Estimated by a model fitted to DFT

ζ-Fe2N-type V2C(110) deposited on orthorhombic Mo2C(010) by estimated r²SCAN+rVV10 -> work of separation W_sep 5.68 J/m^2
tetragonal Nb3B2(100) deposited on rhombohedral NaScO2(10-14) by estimated r²SCAN+rVV10 (remark: this method failed a lab check: work of separation) -> work of separation W_sep 1.68 J/m^2